Estimates, from a fitted model

# ML-estimated bandgap [eV]; ML-estimated polycrystalline Young's modulus [gigapascals]; ML-estimated polycrystalline bulk modulus [GPa]; ML-estimated thermal expansion coefficient [10⁻⁶/K]; ML-estimated volume per atom [Å³]
Cu3As2O6 (Pbam): 2.5, 59, 49.5, 12.1, 12.85
iron manganese hafnium selenide Fe0.1598Mn0.0102HfSe2: 0.68, 67, 47.7, 11.7, 23.8
CoS0.94N0.06O4: 3.9, 96, 69, 11.4, 11.67
Cu3Ta2AsS11: 1.6, 43.8, 29.6, 12.3, 21.5
chromium indium iridium sulfide Cr31.98In0.02Ir6S21: 0.49, 137, 113, 13.9, 14.46
K0.992Lu1.096Gd0.012La0.018S2: 3.9, 78, 50, 15.0, 24.8
CaSm2S3O10: 5.6, 78, 65, 13.6, 13.87
terbium ytterbium vanadium oxide Tb0.4Yb0.6VO4: 3.5, 143, 136, 4.4, 13.31